A fitted model's guesses for known or invented materials (not calculations)

At the ML-r2SCAN level, Ca2CuPd2 in C2/m, #12 shows an ε″ (interband, 3 eV) of 8.
According to ML-r2SCAN, As4BaFe4Rb in P4/mmm, #123 has a maximum spin moment within an atomic sphere of 2.9 Bohr magnetons.
According to ML-r²SCAN+rVV10, C10H14LiN5O3 in P-1, #2 has a modulus of elasticity in tension of 16 GPa.
According to ML-r2SCAN, Ag3Au2Ca2Pt in Cm, #8 has an average imaginary part of the interband relative permittivity (800–2500 nm) of 35.
At the ML-r2SCAN level, Au5Cd2Si2 in C2/m, #12 shows a D_calc of 12 g/cm³.
At the ML-r2SCAN level, CuMg4Pd in P2_1/m, #11 shows an ε″ (interband, 1.25 eV) of 22.
According to ML-r²SCAN+U shifted to the HSE06 gap, FeS6Sr2Ta in P2_1/c, #14 has an Abbe coefficient of 5.2.
At the ML-r²SCAN+rVV10, against HSE06's band edges level, Si replacing P in AlP in P6_3mc, #186 shows an energy separation between the deepest defect level and the nearest band edge of 0.8 eV.
At the ML-r2SCAN level, a (1-13)-oriented Cs3LiMo6Se8 surface in P-1, #2 shows an E − E_VBM of occupied surface states of 0.16 eV.
According to ML-r²SCAN with HSE06 band edges, an interstitial H atom in B2C2Mg in Cmce, #64 (optimal growth conditions for forming the defect) (remark: further charges may be stable) has a charge-state +1 formation energy (EF at the VB maximum) of 0.5 eV.
At the ML-r2SCAN level, NbBe3 in I4/mmm shows a vib. free energy (50 K) of 78 meV/atom.
At the ML-r2SCAN level, a neutral Mn vacancy in In4Mn2Ta in Immm, #71 (Mn-rich chemical potentials) shows a formation energy of the unrelaxed defect of 0.8 eV.
According to ML-r²SCAN+rVV10, Ca5Ge2Te2 in Cmce, #64 (temperature: 300 K) has a κ-weighted median phonon speed of 2.4 km/s.
According to ML-r²SCAN+rVV10 and r²SCAN, NO2Si in Pm, #6 has a highest longitudinal piezoelectric charge constant d of 8 pC/N.
At the ML-r2SCAN level, Ga4S4Si in Pa-3, #205 shows a largest frequency gap in the phonon band structure of 55 cm⁻¹.
According to ML-r2SCAN, Hg3Rb2S4 in Ibam, #72 (temperature: 300 K) has a frequency ω at which the normalized cumulative κL reaches 90% of 82 cm⁻¹.
According to ML-r²SCAN shifted to the HSE06 gap, KPd2S3 in R-3m, #166 has a n∞ of 2.9.
At the ML-r2SCAN level, Co6Ge6Ti in P6/mmm, #191 shows a ρ0λ along the best axis of 10 ×10⁻¹⁶ Ω m².
At the ML-r2SCAN level, HgIrNi in Cc, #9 shows a magnitude of the spin polarization at the Fermi level of 6 %.
At the ML-r²SCAN+rVV10 shifted to the HSE06 gap level, C6H4Cl2N2NiSe in Pmma, #51 shows an absorption threshold for vertical transitions at α = 10 μm⁻¹ of 3.5 eV.
According to ML-r²SCAN+rVV10, LiAg3Cl6 in Cmmm has an ε″ (interband, 2 eV) of 1.8.
At the ML-r2SCAN level, Ac2INdO4 in P1, #1 shows an ionic permittivity of 11.
According to ML-r²SCAN+rVV10, Nb4Se8Si in C2, #5 has a density of states at the Fermi level of 0.43 per eV per atom.
According to ML-r²SCAN+U shifted to the HSE06 gap, MgO(OH) in Pnma has an absorption threshold for vertical transitions at α = 10 μm⁻¹ of 7.0 eV.